Learned estimates of DFT results for possibly hypothetical materials (not calculations)

Q: What does ML-r2SCAN+rVV10 with HSE06 band edges give for orthorhombic Zn₂SnO₄ (010) [spinel (110)]/tetragonal NiSi₃P₄ (101)?
A: The valence band discontinuity ΔEv (positive if higher in the film) is -2.37 eV.

Task: estimate the ML-r2SCAN+rVV10 with HSE06 band edges result for trigonal SnS₂ (0001)/rhombohedral CaSnF₆ (112̄0).
Answer: valence band discontinuity ΔEv (positive if higher in the film) 4.24 eV

Q: What does ML-r2SCAN+rVV10 with HSE06 band edges give for cubic SrF₂ (110)/tetragonal Cu₂ZnGeS₄ (001)?
A: The valence band discontinuity ΔEv (positive if higher in the film) is -4.49 eV.

Q: What does ML-r2SCAN+rVV10 with HSE06 band edges give for Pnma SrHfO3(101) on P-43m Cu3NbSe4(100)?
A: The valence band discontinuity ΔEv (positive if higher in the film) is -1.22 eV.

Task: estimate the ML-r2SCAN+rVV10 with HSE06 band edges result for F-43m GaSb(100) on Fd-3m ZnAl2O4(110).
Answer: valence band discontinuity ΔEv (positive if higher in the film) 3.99 eV

Task: estimate the ML-r2SCAN+rVV10 with HSE06 band edges result for cubic CaTe (100)/cubic ScF₃ (100).
Answer: valence band discontinuity ΔEv (positive if higher in the film) 6.33 eV

Q: What does ML-r2SCAN+rVV10 with HSE06 band edges give for trigonal MgCl₂ (0001)/zircon-type ZrSiO₄ (100)?
A: The valence band discontinuity ΔEv (positive if higher in the film) is 0.05 eV.

Task: estimate the ML-r2SCAN+rVV10 with HSE06 band edges result for rhombohedral Bi₄Te₃ (101̄4)/monoclinic Nb₂O₅ (100).
Answer: valence band discontinuity ΔEv (positive if higher in the film) 3.85 eV